Predictions of a model fitted to DFT.

aluminum oxide (Al2O3) in C2/m, Br_O, at the defect's most favorable μ limit / ML-r2SCAN with HSE06 band edges (remark: further charges may be stable) / ΔH_f (E_F = E_VBM + E_g/2) 2.3 eV
Zn4ZrTiO8(010) surface in C2/m / ML-r2SCAN / surface energy 1.1 J m⁻²
tetragonal magnesium fluoride (101) on a cubic aluminum antimonide (100) substrate / ML-r2SCAN+rVV10 with HSE06 band edges / valence band offset (MgF2 relative to AlSb) -6.5 eV
amorphous Si61Mo39 oxynitride with 19% N / ML-r2SCAN+rVV10 (remark: a learned potential made the glass) / Young's modulus of elasticity 82 GPa
Na3NbSe2S2 in Cmm2, interstitial H / ML-r2SCAN+rVV10 with HSE06 band edges (remark: further charges may be stable) / (0/−) level relative to the valence band maximum 2.2 eV
Cd0.5Mg0.5Se0.75Te0.25/indium arsenide heterostructure, pseudomorphic on GaAs0.6875Sb0.3125(001) / ML-HSE06 + SOC (remark: this method failed a lab check) / valence band offset (Cd0.5Mg0.5Se0.75Te0.25 relative to InAs) -0.8 eV
MgGaAlS4 in I-4 / ML-r2SCAN / static ε_r 7
Ag3TaSe4 in P-43m, Ag_i / ML-r2SCAN+rVV10 with HSE06 band edges (remark: further charges may be stable) / (+/0) level relative to the valence band maximum 1.6 eV
KNiBr3(11-20) surface in P6_3/mmc / ML-r2SCAN+U+rVV10 / surface energy 0.3 J m⁻²
K3Sm2Ge8Pt2Br29 in P-1 / ML-r2SCAN / clamped-ion permittivity ε_∞ computed with the r2SCAN functional 4.3
a-Al2O3–Mg3W interface, with 2 interfacial O atoms per nm² / ML-r2SCAN (remark: a learned potential made the glass; this method failed a lab check) / effective work function (EWF) 3.4 eV
a-ZrO2–Cd3Y interface / ML-r2SCAN (remark: a learned potential made the glass; this method failed a lab check) / effective work function (EWF) 3.6 eV